Surrogate-model predictions

Compound  Space group  Case  Functional  Result
hafnon, HfSiO4  -  I occupying one O site next to a single Ti atom replacing Hf  ML-estimated HSE06  binding energy (positive if they attract) (I_O(+1) + Ti_Hf(-1) → I_O–Ti_Hf(0)) 1.27 eV
HfZrO4  Pc  Zr on Hf's site next to a vacancy of O, an ordered alloy  surrogate HSE06  charge-conserving binding energy for Zr_Hf(0) + v_O(-1) → Zr_Hf–v_O(-1) 0.27 eV
diamond cubic Si  Fd-3m  Cl_i-Na_i pair  surrogate HSE06  binding energy (positive if they attract) (Cl_i(0) + Na_i(+1) + e⁻ → Cl_i–Na_i(0)) 0.6 eV
cuprite Cu2O  -  Be_i-Mn_i complex  surrogate HSE06  binding energy of the +2 complex 0.08 eV
zinc-blende GaAs  F-43m  Se_As substitutional defect directly beside Ca occupying one Ga site  ML-estimated HSE06  binding energy of the pair in charge state 0 0.66 eV
wurtzite AlN  P63mc  Fe on Al's site next to Se on N's site  surrogate HSE06  fixed-charge binding energy (q = +1) 0.35 eV
cubic ZnSe  -  Nb_Zn-Sr_Zn complex  ML-HSE06  association energy for Nb_Zn(+1) + Sr_Zn(0) → Nb_Zn–Sr_Zn(+1) 0.11 eV
ceria (CeO2)  Fm-3m  Se-on-O substitution adjacent to Ga at a site normally held by Ce  estimated HSE06  stabilization energy of the pair in Ga_Ce(-1) + Se_O(0) → Ga_Ce–Se_O(-1) 1.33 eV
wurtzite ZnO  P63mc  Cu_i defect directly beside Cu at an interstitial site  ML-predicted HSE06  binding energy at E_F = the conduction band's bottom -0.16 eV
4H-SiC  -  B_Si substitutional defect as a nearest neighbour of Bi at a site normally held by C  ML-HSE06  binding energy for E_F pinned at the valence band's top 2.42 eV
bulk 2H-MoS2  -  P on S's site next to Se on S's site  ML-predicted HSE06  binding energy, neutral complex from neutral partners -0.04 eV
bromellite (BeO)  -  nearest-neighbour configuration of Cl on the O sublattice and K substituting for Be  ML-predicted HSE06  fixed-charge binding energy (q = -2) 0.93 eV